| Formula | Symmetry | Case | Theory | Remark | Result |
|---|---|---|---|---|---|
| MoCe2S6 | C2/m | - | ML-r2SCAN+rVV10 | - | predicted energy band gap 0.0 eV |
| PbLi2Rb2O4 | C2/m | - | ML-r2SCAN meta-GGA | - | m_h 4 m0 |
| body-centered tetragonal indium | - | dilute Pd dopant | ML-r2SCAN meta-GGA | - | heat of solution ΔH_sol from the pure element -0.5 eV |
| Lu0.6Si0.4O1.7/Si3Ge | - | - | ML-r2SCAN with hybrid band edges | a learned potential made the glass; this method failed a lab check | conduction band offset (barrier for electrons) 2.4 eV |
| La2AuK7O2 | I4/mmm | - | ML-HSE06 hybrid DFT | - | predicted energy band gap 0.0 eV |
| V2ThMgO8 | Pc | - | ML-r2SCAN meta-GGA | - | predicted energy band gap 3.4 eV |
| FeB4 deposited on Si(100) | - | - | ML-r2SCAN with HSE06 band edges | this method failed a lab check | electron barrier height 0.5 eV |
| Zn(HSO4)2 | P21/c | O vacancy | ML-DD-RSH-CAM | further charges may be stable | trap level E_t − E_v (+1/0) 4.0 eV |
| Ta2AlC(0001)/SrTiO3(110) | - | - | ML-r2SCAN+rVV10 with HSE06 band edges | this method failed a lab check | electron barrier height 0.1 eV |
| RuPd5Ca | P4/mmm | - | ML-r2SCAN meta-GGA | - | predicted energy band gap 0.0 eV |
| Ru4Ir3Ba3O19 | P4/mbm | - | ML-r2SCAN meta-GGA | - | shear elastic modulus 81 GPa |
| zinc azide (Zn(N3)2) | P21/c | Li_Zn | an ML model of the study of a defect (r2SCAN+rVV10, against HSE06's band edges) | further charges may be stable | defect formation energy (DFE) with E_F at the center of the band gap, under defect-favoring growth conditions 0.0 eV |
| Sr4SiTeSe | Pnma | Te_Sr | ML-r2SCAN+rVV10 with HSE06 band edges | further charges may be stable | trap level E_t − E_v (0/-1) 0.7 eV |
| amorphous Ge20Si13Te57Se10 | - | - | ML-HSE06 hybrid DFT | a learned potential made the glass | predicted E_g (without band tails) 1.5 eV |
| Sr2H3Cl | P-3m1 | - | ML-r2SCAN meta-GGA | - | ε(0) 11 |
| NiGe(001)/YTaO4(010) | - | - | ML-r2SCAN+rVV10 with HSE06 band edges | this method failed a lab check | electron barrier height 0.8 eV |
| Er4CdAs4S | R3m | - | ML-r2SCAN+rVV10 | - | shear elastic modulus 48 GPa |
| PbInMg14 | P4/mmm | (111)-oriented surface | ML-RPBE | - | adsorption energy of OH calculated with the RPBE functional -1.4 eV |
| RhF3 | R-3c | neutral F vacancy, F-rich | ML-r2SCAN+U | - | E_f 4.2 eV |
| Ca2MgAs2 | Cmc21 | Al on Mg's site | ML-HSE06 hybrid DFT | further charges may be stable | trap level E_t − E_v (+1/0) 1.9 eV |
| monolayer MoS2 on Ni(100) | - | - | ML-r2SCAN+rVV10 | - | unrelaxed work of separation W_sep 1.8 J/m2 |
| Al2CuAgS4 | I-4 | - | ML-r2SCANh | - | optical permittivity ε_opt 5.2 |
| CuAlGeS4 | I-4 | Cl on S's site | ML-r2SCAN with HSE06 band edges | further charges may be stable | trap level E_t − E_v (+1/0) 1.6 eV |
| amorphous SiAlBYOx (Si:Al:B:Y = 35:25:20:20) | - | - | ML-r2SCAN+rVV10 | a learned potential made the glass | material density 3.1 g/cm^3 |
| Al2CaTe4 | I422 | - | ML-r2SCAN meta-GGA | - | bulk modulus B_0 27 GPa |
| CuSe2(010)/LaNi2(110) stack | - | - | ML-r2SCAN+rVV10 | this method failed a lab check | interfacial work of separation 3.2 J/m2 |
| amorphous SiO2/HfO2 stack with an oxide layer whose cations are 75% niobium and 25% tantalum | - | - | ML-r2SCAN meta-GGA | a learned potential made the glass; this method failed a lab check; the HfO2 is largely crystalline | shift in threshold voltage -0.23 V |
| NiSi(001)/MgTe2O5(110), coincidence cell 2 | - | - | ML-r2SCAN+rVV10 with HSE06 band edges | this method failed a lab check | electron barrier height 1.7 eV |
| ZrScLa2N4 | Imma | - | ML-r2SCAN meta-GGA | - | shear elastic modulus 105 GPa |
| Ba2CuSb2 | C2/m | - | ML-PBEsol+SOC | - | intrinsic resistivity at 300 K 104 micro-ohm cm |
| amorphous Hf-Zr-Al-O-N (cation ratio Hf:Zr:Al = 50:33:17, N/(N+O) = 0.23) | - | - | ML-r2SCAN+rVV10 | a learned potential made the glass | material density 7.5 g/cm^3 |
| SmBiO3 | Pnma | - | ML-r2SCAN meta-GGA | - | m_h 1.6 m0 |